Ga2AlS4 (P63/mmc) by ML-r2SCAN+rVV10 => shear modulus 22.9 GPa
Ba2GaSn7 (P-4m2) by ML-r2SCAN => shear modulus 9.3 GPa
Sn7Ni9 (I4/mmm) by ML-r2SCAN => shear modulus 56 GPa
YZrSc6Ni4 (P3) by ML-r2SCAN => shear modulus 26.2 GPa